{"compound": "Li3NbO4", "space_group": "I-43m", "system": "W on Nb's site", "method": "ML-hybrid DFT (HSE06)", "remark": "further charges may be stable", "(+/0) defect level above the top of the valence band [eV]": 4.40}
{"compound": "Br2TcC2", "space_group": "No. 164", "method": "ML-r2SCAN+rVV10", "formation energy per atom [eV atom⁻¹]": -0.15}
{"compound": "amorphous 51SiO2–25.5Y2O3–8.7La2O3–14.8MgO (mol%)", "method": "an ML model of a learned potential", "mass density [g/cm³]": 4.24}
{"compound": "Al5Ni3Au2", "space_group": "No. 182", "method": "ML-DFT (r2SCAN)", "G-modulus [GPa]": 68}